compound & space group & system & functional & remark & formation energy at the VBM for charge state 0 [eV] \\
\hline
MgAl$_{2}$C$_{2}$ & No. 164 & Fe replacing Mg (Fe$_{\mathrm{Mg}}$), under the most favorable growth conditions for the defect & ML-r2SCAN with HSE06 band edges & further charges may be stable & 1.68 \\